Neural-network predictions for real and hypothetical materials

ML-r2SCAN and r2SCAN+rVV10 gives KB3Se5 (P2_12_12) a static dielectric constant κ of 6.8.
an ML model of the study of a defect (r2SCAN, against HSE06's band edges) gives H in an interstitial position in SiO2 (P4_2/nmc) (remark: further charges may be stable) a defect formation energy at mid-gap under the most favorable growth conditions of 2.12 eV.